Surrogate-model predictions

1. cubic potassium bromide (110) on top of monoclinic gallium oxide (100): ML-predicted r2SCAN+rVV10 work of separation 0.36 J/m²
2. Fm-3m DyH2(111) on I4/mmm OsAl2(001): ML-predicted r2SCAN+rVV10 (remark: this method failed a lab check: work of separation) work of separation 1.95 J/m²
3. Pm-3m TaIr3(110) on I41/amd Sn(100): ML-predicted r2SCAN+rVV10 work of separation 3.74 J/m²
4. Pa-3 PdSb2(111) on P-3m1 BaMg2As2(0001): ML-predicted r2SCAN+rVV10 (remark: this method failed a lab check: work of separation) work of separation 1.81 J/m²
5. I4/mcm RbN3(101) on Pna21 ZnCl2(110): ML-predicted r2SCAN+rVV10 work of separation 0.7 J/m²
6. tetragonal niobium tetratelluride (110) on top of A15 trichromium silicide (100): ML-predicted r2SCAN+rVV10 work of separation 2.23 J/m²
7. rhodium(001)/potassium bromide (001) interface: ML-predicted r2SCAN+rVV10 (remark: this method failed a lab check: a work of adhesion's change between two substrates) work of separation 0.63 J/m²
8. tetragonal Nb3B2(110) on top of ζ-Fe2N-type divanadium carbide (010): ML-predicted r2SCAN+rVV10 work of separation 4.76 J/m²